Estimated by a model fitted to DFT

crystal; theory; remark; interfacial work of separation [J/m²]
P6222 NbSi2(0001) on P63/mcm Hf5Al3N(0001); ML-r²SCAN+rVV10; -; 3.8
C2/m Hf2Te(001) on R-3m Bi2Se3(0001); ML-r²SCAN+rVV10; this method failed a lab check: work of separation; 0.7
Pt(001) bonded to BaO-terminated BaSnO3(001) (cubic perovskite type); ML-r²SCAN+rVV10; this method failed a lab check: a work of adhesion's change between two substrates; 1.2
P-62m TaN(11-20) on P63/mmc Hf3Al3C5(0001); ML-r²SCAN+rVV10; -; 3.5
hexagonal CrSi2(10-10) deposited on tetragonal HfO2(100); ML-r²SCAN+rVV10; -; 2
I4/mmm MoSi2(101) on I-42d AgInSe2(110); ML-r²SCAN+rVV10; this method failed a lab check: work of separation; 1.4
Pnma Ni2Ge(100) on Pnma NiGe(001); ML-r²SCAN+rVV10; -; 2.4
hexagonal YCu5(0001) deposited on fcc Au(111); ML-r²SCAN+rVV10; -; 3.3
cubic TaC(100) deposited on cubic SiGe(110); ML-r²SCAN+rVV10; this method failed a lab check: work of separation; 1.5
trigonal CaCd2P2(10-11) deposited on antifluorite Na2O(111); ML-r²SCAN+rVV10; -; 0.5
cubic Ag2O(110) deposited on cubic CdF2(110); ML-r²SCAN+rVV10; -; 1.1
P4/nmm BaHCl(001) on Pnma CaSc2O4(001); ML-r²SCAN+rVV10; -; 0.6
bcc Cs(100) deposited on cubic NbC(100); ML-r²SCAN+rVV10; -; 0.6
P4/mcc NbTe4(110) on P63/mmc Ru(0001); ML-r²SCAN+rVV10; -; 2
cubic V3Sb(100) deposited on tetragonal K2PtCl4(001); ML-r²SCAN+rVV10; this method failed a lab check: work of separation; 0.7
tetragonal FePt(101) deposited on rhombohedral AlF3(0001); ML-r²SCAN+rVV10; this method failed a lab check: work of separation; 0.6